Estimated by a model fitted to DFT

- α-quartz SiO2, Li at a site normally held by Si immediately neighbouring one B atom in place of a host Si atom: ML-HSE06 (remark: shallow levels aren't counted) transition level for -1/-2 relative to the VBM 3.58 eV